Please note that all values here are machine-learned estimates of the indicated method's results, not actual calculations or measurements. Some random noise has been added.

As for N on a host lattice site at the interface of Si(001) with an overlayer of Er (remark: an idealized interface), the bulk-to-interface transfer energy (dopant energy at the best interface site minus that in the semiconductor) with ML-r2SCAN comes out at -3.2 eV.
For substitutional Ga placed at the RhSn2-on-Si(001) interface (remark: an idealized interface), the solute segregation energy (energy with the dopant at its preferred interface site less that with it in the semiconductor) expected from ML-r2SCAN is about -1.01 eV.
This section concerns a single O interstitial at the interface of SiGe(001) with an overlayer of Zr2Si (relaxed from COD 2310931) (remark: an idealized interface), whose best-site segregation energy (interface minus semiconductor interior) in ML-r2SCAN is -1.9 eV.
For the Os (hcp)/Si(110) interface with H at an interstitial site (remark: an idealized interface), the dopant segregation energy (best interface site relative to the semiconductor interior, negative if the interface is preferred) expected from ML-r2SCAN is about -1.2 eV.
In this work, the best-site segregation energy (interface minus semiconductor interior) for Cr at an interstitial site at the interface of Bi on Si(001) (remark: an idealized interface) at the ML-r2SCAN level is 0.0 eV.
The interface segregation energy (referenced to the dopant inside the semiconductor, negative if the best interface site attracts it) obtained with ML-r2SCAN for an extra Sc atom between lattice sites in the interfacial region of PtZn/Si(001) (remark: an idealized interface) is -2.00 eV.
What does ML-r2SCAN give for the interfacial segregation energy of a substitutional Te atom placed at the VGe2-on-Si(111) interface (remark: an idealized interface)? -2.0 eV.
Checked the ML-r2SCAN segregation energy (final minus initial energy as the dopant leaves the semiconductor interior for the best interface site) for the Cr interstitial at the interface between amorphous Ta0.9Nb0.1O2.5 and Si(001) (remark: an idealized interface; a learned potential made the glass) and got -0.4 eV.
ML-r2SCAN | the VGe2/SiGe(110) heterointerface hosting a single C interstitial (remark: an idealized interface) | dopant segregation energy | about -3.1 eV
